Surrogate-model predictions

crystal & system & functional & result \\
\hline
silicon & Ti_int with charge +2 & estimated HSE06 & diffusion barrier 1.59 eV \\
zinc-blende GaAs & 1NN complex of interstitial H with one Ni atom in an interstitial position & ML-estimated HSE06 & pair binding energy (H_i(+1) + Ni_i(0) → H_i–Ni_i(+1)) 0.39 eV \\